According to ML-r2SCAN, CsCaPO4 (I-4) (at 300 K) has a κ$_{lat}$ without phonon-isotope scattering of 0.9 W m⁻¹ K⁻¹. At the ML-r2SCAN with hybrid band edges level, a 1L tungsten diselenide channel with an a-Ta$_{0.9}$Sr$_{0.1}$O$_{2.01}$N$_{0.22}$ dielectric (remark: a learned potential made the glass; this method failed a lab check) shows an electron barrier from the semiconductor into the insulator of 0.4 eV. According to ML-r2SCAN, the (001) facet of orthorhombic Al$_2$YZn (Pnma) has a workfunction of 3.8 eV. At the ML-r2SCAN with HSE06's shift level, amorphous Al52Si48 oxynitride with 41% N (remark: a learned potential made the glass; this method failed a lab check) shows an estimated Tauc band gap of 5.1 eV.